Surrogate-model predictions for materials that may not exist (not first-principles results)

[ML-r2SCAN+rVV10] F-43m BAs(110) on Pm-3m ErMg(110), fit 3 (remark: this method failed a lab check): ideal work of separation = 2.64 J/m2